# Surrogate-model predictions for real and hypothetical materials (not first-principles results)

Calculations on a neutral vacancy on the scandium sublattice in Sc$_3$ZnN (space group Pm-3m, no. 221) (Sc-rich) with ML-r²SCAN yield a defect formation enthalpy ΔH$_f$ of 2.97 eV. Calculations on Ca$_4$Zr$_2$CuAs$_6$ (space group R-3m, no. 166) with ML-r²SCAN yield a plasma energy ħω_p of 2.37 eV. Calculations on Rb$_4$Cu$_8$ScGa$_{11}$O$_{24}$ (space group P1, no. 1) with ML-HSE yield a high-frequency dielectric constant of 3.37. With ML-r2SCAN+rVV10, we obtain for Fd-3m Ti2C(100) on P63mc MgTe(10-10) (remark: this method failed a lab check) a work of separation (WoS) of 1.21 J m-2. Calculations on a dilute Ga solute in Al (space group Fm-3m) with ML-r²SCAN yield a solution energy relative to the elemental solute of 0.30 eV. With an ML model of the study of adsorption in HSE06+D4 (starting from r2SCAN's structures), we obtain for the (0001) surface plane of CuGeNTe (space group R3m, no. 160) a CO adsorption energy (HSE06+D4) of -0.96 eV. Calculations on CuCrHfS$_4$ (space group P2, no. 3) with ML-r2SCAN and r2SCAN+rVV10 yield a high-frequency dielectric constant of 10.3. With ML-r2SCAN+rVV10, we obtain for the (011) surface plane of KCuLi$_2$SeS$_3$ (space group P-1, no. 2) an E$_{vac}$ − E$_{VBM}$ of 4.00 eV. With ML-r2SCAN+rVV10 with HSE06 band edges, we obtain for CaAg(001)/CoAsS(010) (remark: this method failed a lab check) a Schottky barrier to the conduction band of 0.82 eV. Calculations on Ca$_3$SiO(100)/SrO$_2$(001) with ML-r2SCAN+rVV10 (remark: this method failed a lab check) yield a work of separation (WoS) of 1.16 J m-2. With ML-r²SCAN, we obtain for amorphous Si66B34 oxide (remark: a learned potential made the glass) a low-frequency dielectric constant of 3.64. Calculations on Au$_2$YIn (space group R32, no. 155) with ML-r²SCAN yield a plasma energy ħω_p of 4.65 eV.